Surrogate-model predictions

F-43m BeTe(100) on Cc Cu2SnS3(010) was studied in surrogate r2SCAN+rVV10, where its interfacial work of separation equals 1.04 J m-2.

Within surrogate r2SCAN+rVV10, a film of RbYS₂(0001) on Ga₂Te₅(100) is found to have an interfacial work of separation of 0.29 J m-2.